Compound; Symmetry; Functional; Remark; Result
NaCo3Cu3PdF17; C2/c; ML-r2SCAN+U; -; ΔEf -2.07 eV per atom
ML ZrS2 contacted by Y(0001); -; ML-r2SCAN+rVV10; -; unrelaxed work of separation W_sep 3.01 J/m²
HgCdH3; C2/m; ML-hybrid DFT (HSE06); -; predicted Eg 1.63 eV
Sr7Zn3NiBi3Au6; P21/m; ML-r2SCAN+rVV10; -; predicted Eg 0.00 eV
Li2Cr3Mo6F41; P-1; ML-hybrid DFT (HSE06); -; predicted Eg 1.52 eV
MgCrBO4; Pnma; ML-hybrid DFT (HSE06); -; ε_inf 3.51
SrVO3 on 3C-SiC(110); -; ML-r2SCAN with HSE06 band edges; this method failed a lab check; Schottky barrier height for electrons 0.65 eV
LaAsO4 (lanthanum arsenate); P2_1/c; ML-DFT (r2SCAN); -; valence-band hole effective mass 4.6 m₀